Estimates for ideal, clean interfaces

ML-estimated r²SCAN+rVV10 predicts that Fm-3m Cu(111) on P63/mmc Hf(0001) has a work of separation of 4.07 J/m². ML-estimated r²SCAN+rVV10 predicts that C2/m Nb6C5(021) on Pnma TiB(001) has a work of separation of 3.97 J/m². ML-estimated r²SCAN+rVV10 predicts that bcc Cs(100) on top of tetragonal HfSiS(001) has a work of separation of 0.59 J/m². ML-estimated r²SCAN+rVV10 predicts that L10 MnPt(110) on top of orthorhombic LaRh(001) has a work of separation of 2.83 J/m². ML-estimated r²SCAN+rVV10 predicts that hexagonal Co(101̄1) on top of tetragonal Ba₂CaWO₆(101) (remark: this method failed a lab check: work of separation) has a work of separation of 0.6 J/m². ML-estimated r²SCAN+rVV10 predicts that P6222 TaGe2(10-10) on I-42d CdSnP2(110) (remark: this method failed a lab check: work of separation) has a work of separation of 1.77 J/m². ML-estimated r²SCAN+rVV10 predicts that L12 NbRh₃(111) on top of cubic TbHg(110) has a work of separation of 3.25 J/m². ML-estimated r²SCAN+rVV10 gives hexagonal YCu₅(0001) on top of tetragonal NbAs(001) a work of separation of 3.42 J/m². ML-estimated r²SCAN+rVV10 gives Fm-3m CaTe(100) on I41/a BaAu2O4(112) a work of separation of 1.76 J/m². ML-estimated r²SCAN+rVV10 gives cubic Ca(100) on top of hexagonal VB₂(101̄1) a work of separation of 2.17 J/m². ML-estimated r²SCAN+rVV10 predicts that hexagonal Mo₂GaC(0001) on top of hexagonal NdGa₂(0001) has a work of separation of 3.74 J/m². ML-estimated r²SCAN+rVV10 predicts that P-6m2 WC(10-10) on P-421c Pd4S(100) has a work of separation of 3.53 J/m². ML-estimated r²SCAN+rVV10 gives tetragonal HfO₂(001) on top of chalcopyrite CuBS₂(101) a work of separation of 0.8 J/m². ML-estimated r²SCAN+rVV10 gives pyrochlore Bi₂Ir₂O₇(111) on top of monoclinic YNbO₄(221̄) (remark: this method failed a lab check: work of separation) a work of separation of 1.6 J/m². ML-estimated r²SCAN+rVV10 predicts that Ia-3 In2O3(110) on Pnma ScAlO3(100) has a work of separation of 1.91 J/m². ML-estimated r²SCAN+rVV10 predicts that Pnma Ca3SiO(001) on Fm-3m K2PdCl6(110) has a work of separation of 2.04 J/m².